This document contains no calculations or measurements, only machine-learned estimates of what each named method would give. Some random noise has been added.

ML-r2SCAN interfacial work of separation for the Cu(111)/corundum-type Al2O3(11-20) boundary decorated with an amount of B equivalent to 1/2 ML (remark: not checked against measurements): 0.85 J/m2.
The table lists the ML-r2SCAN interfacial work of separation (both surfaces relaxed, impurity retained by the one that binds it more strongly) for the Sr(111)/CuAl2-type W2B(101) interface with H at 0.62 monolayer coverage (remark: not checked against measurements) as 1.89 J/m².
For Ni(111) bonded to rutile-type RuO2(110) with H impurities at 1.1e15 cm⁻² in between (remark: this method has passed no lab check, and failed one on pairs that react), ML-r2SCAN+rVV10 gives the relaxed work of separation (cost per unit area of detaching the film, with the impurity on the more favourable face) as 1.22 J/m2.
For the Cu(111)/tugarinovite-type MoO2(010) interface with an amount of B equivalent to 0.58 ML (remark: this method has passed no lab check, and failed one on pairs that react), we find the ML-r2SCAN+rVV10 relaxed separation work (lower of the values for leaving the impurity on the film or on the substrate) to be about 1.74 J/m2.
The ML-r2SCAN data give the relaxed interfacial work of separation for the W(110)/SrMoO3(110) (cubic perovskite structure) junction incorporating S at an areal density of 6.8 nm^-2 (remark: not checked against measurements) as 0.4 J/m².
We consider MoN(0001) (δ-MoN structure) covered first with an amount of S equivalent to 0.42 ML and then with Sn(100) (remark: not checked against measurements), for which the ML-r2SCAN relaxed separation work (lower of the values for leaving the impurity on the film or on the substrate) is 0.6 J/m2.
ML-r2SCAN predicts the interfacial work of separation for Sn(100) deposited over Zr at 13.6 atoms per nm² on zircon-type ZrSiO4(101) (remark: not checked against measurements) to be 1.7 J/m².
For the separation energy per unit area (after relaxation, impurity kept on the side that minimizes the energy) of CoSi(110) (FeSi structure) covered first with 0.30 ML of Si and then with Au(001) (remark: not checked against measurements), ML-r2SCAN yields about 1.99 J/m².
ML-r2SCAN puts the relaxed adhesion energy (work per area to split the interface, minimized over which surface keeps the impurity) for the interface between In(101) and Ta-ended ε-Fe2N-type Ta2N(0001) containing B at a coverage of 0.85 ML (remark: not checked against measurements) at 1.9 J/m².
The ML-r2SCAN+rVV10 value of the work of separation (relaxed separated slabs minus the joined interface, per unit area, with the impurity on its preferred side) for Sn(100)/Nb-ended 211 MAX-type Nb2AlC(0001) with Si at an areal density of 5.0 nm^-2 between film and substrate (remark: this method has passed no lab check, and failed one on pairs that react) is 2.1 J/m².
The work of separation (relaxed, with the impurity staying on whichever surface gives the lower energy) obtained with ML-r2SCAN+rVV10 for the In(101)/Al-ended LiAlO2(101) (γ-LiAlO2 structure) interface with 12.0 Cl atoms per square nanometre (remark: this method failed a lab check: a work of adhesion's change between two substrates) is about 1.1 J/m2.
The table lists the ML-r2SCAN film-substrate work of separation (including relaxation, with the impurity remaining on the surface where it is more stable) for MgO(110) (rock salt structure) covered first with Cl at a coverage of 2.17 ML and then with K(110) (remark: not checked against measurements) as about 0.0 J/m².
The short answer is that the ML-r2SCAN+rVV10 relaxed film-substrate work of separation for Ce(111) on α-MoB-type MoB(110) with Zr impurities at 9.4e14 cm⁻² between them (remark: this method has passed no lab check, and failed one on pairs that react) is 2.7 J/m2.
ML-r2SCAN+rVV10 puts the relaxed work of separation for the Al(111)-on-tetragonal zirconia-type HfO2(101) interface carrying Cr at 8.9 atoms per nm² (remark: this method failed a lab check: a work of adhesion's change between two substrates) at 2.41 J/m2.
